Machine-learning estimates.

| Compound | Symmetry | System | Theory | Remark | Result |
|---|---|---|---|---|---|
| Nb3Hf on top of Al2O3 | - | - | ML-DFT-r2SCAN | a learned potential made the glass; this method failed a lab check | effective metal work function 3.78 eV |
| Ru(10-11)/1L HfSe2 junction | - | - | ML-r²SCAN+rVV10 with HSE06 band edges | this method failed a lab check | Schottky barrier to the conduction band 0.29 eV |
| SmInO3(10-14) surface | R-3c | - | an ML model of the study of adsorption in HSE06+D4 (starting from r²SCAN's structures) | - | adsorption energy E_ads of NH3 calculated using HSE06 with the D4 dispersion correction -1.32 eV |
| PtAgIO6 | P-31c | - | ML-DFT-r2SCAN | - | average electron effective mass 0.67 m0 |
| cubic BaSe(100) covered by monoclinic Ta2Se3(10-1) | - | - | ML-r²SCAN+rVV10 | this method failed a lab check | ideal work of separation 0.41 J/m² |
| a-Si0.6Ti0.4OxNy (N/(N+O) = 0.11) | - | - | an ML model of a learned potential | - | dens. 2.89 g/cm3 |
| crystalline BeCr on amorphous HfO2 | - | - | ML-DFT-r2SCAN | a learned potential made the glass | work of adhesion W_ad for rigid separation 3.02 J/m² |
| monoclinic CoC2O4·2H2O | - | - | ML-r²SCAN+U and HSE06 | - | ε_s 4.89 |
| a-SiO2-Al2O3-MgO (20.5 mol% Al2O3 and 7.2 mol% MgO, balance SiO2) | - | - | ML-DFT-r2SCAN | a learned potential made the glass | formation energy per atom -2.97 eV/atom |
| CsCrP2Se4S3 | P2/c | - | ML-r²SCAN+rVV10 | - | hole effective mass 3.4 m0 |
| 3C-SiC(100) covered by ScNiSi | - | - | ML-r²SCAN with HSE06 band edges | this method failed a lab check | Schottky barrier to the conduction band 0.38 eV |
| lithium chloride (LiCl) | I4/mmm | (001) slab | ML-r²SCAN+rVV10 | - | IP 7.49 eV |
| copper gallium sulfide (CuGaS2) | I-42d | - | ML-DFT-r2SCAN | - | α_V/3 at 300 K 9.3 ppm/K |
| bcc tantalum | - | dilute solid solution of cobalt | ML-DFT-r2SCAN | - | heat of solution with respect to the pure elemental solute 0.29 eV |
| Mg2Ca3As2S2 | P21/m | point defect Mg(As), optimal growth conditions for forming the defect | ML-r²SCAN with HSE06 band edges | further charges may be stable | formation energy for E_F in the middle of the band gap 2.10 eV |
| Hf2Zr3H9Au3N | P4/nmm | - | ML-DFT-r2SCAN | - | estimated E_g 0.00 eV |